The following values are all machine-learning estimates of the named functional's results, rather than calculations or measurements. Some random noise has been added.

Applied to Cr(110) deposited over B at a coverage of 3/4 ML on Pb-ended PbTiO3(100) (tetragonal perovskite structure) (remark: not checked against measurements), ML-estimated r2SCAN gives the separation energy per unit area (after relaxation, impurity kept on the side that minimizes the energy) as 0.9 J/m².
The ML-estimated HSE06 data give the cumulative binding energy for a complex of one vacancy and two Si and one N on adjoining lattice sites in germanium (remark: all defects neutral) as 1.2 eV.
The value we adopt for the ML-estimated r2SCAN segregation energy (energy change on moving the dopant from inside the semiconductor to its most stable interface site) of the Pd interstitial at the interface that Si(001) forms with amorphous Zr0.9Y0.1O1.95 (remark: an idealized interface; a learned potential made the glass) is about -0.3 eV.
Here the defect-pair binding energy for Zn substituting for B with the N_As substitutional defect as its nearest neighbour in BAs (remark: all defects neutral) is given by ML-estimated HSE06 as 2.21 eV.
For the H-on-O substitution directly beside the S_O substitutional defect in In2O3 (remark: all defects neutral), we find the ML-estimated HSE06 defect-pair binding energy to be 0.0 eV.
The short answer is that the ML-estimated HSE06 pair binding strength (energy by which the neutral pair lies below its separate neutral constituents) for ZnS (F-43m) with the Zn monovacancy sitting right next to Mn substituting for Zn is 3.5 eV.
If ML-estimated HSE06 is used for Li occupying one Ga site adjacent to substitutional Mn on the Ga site in InGaZnO4 (P2/m), the resulting binding energy (neutral pair relative to its separate neutral parts, positive if bound) is about 2.0 eV.
Within ML-estimated r2SCAN, the dopant segregation energy (best interface site relative to the semiconductor interior, negative if the interface is preferred) for the Sn/Si(001) heterointerface hosting substitutional P (remark: an idealized interface) comes to -1.0 eV.
